Machine-learning estimates, not calculations

Compound & Functional & Remark & Ideal work of separation [J m⁻²] \\
\hline
cubic Nb3Te(110)/cubic CdSe(110) interface & ML-estimated r2SCAN+rVV10 & this method failed a lab check: work of separation & 2.29 \\
hexagonal Dy(10-11)/orthorhombic ZrSi2(021) interface & ML-estimated r2SCAN+rVV10 & - & 2.83 \\
Pt(111)/scheelite-type CaWO4(001) interface & ML-estimated r2SCAN+rVV10 & this method failed a lab check: a work of adhesion's change between two substrates & 0.59 \\
C2/m TiO(20-1) on Pm-3m YAg(110) & ML-estimated r2SCAN+rVV10 & - & 1.86 \\
cubic DyH2(111)/rhombohedral SnSb2Te4(0001) interface & ML-estimated r2SCAN+rVV10 & this method failed a lab check: work of separation & 0.95 \\
tetragonal NbP(001)/orthorhombic AuSn4(110) interface & ML-estimated r2SCAN+rVV10 & - & 3.01 \\
tetragonal Nb5Ge3(211)/hexagonal TlInS2(0001) interface & ML-estimated r2SCAN+rVV10 & this method failed a lab check: work of separation & 1.16 \\
TiO2(110) (P42/mnm)/tetragonal ZnSnP2(101) interface & ML-estimated r2SCAN+rVV10 & - & 0.69 \\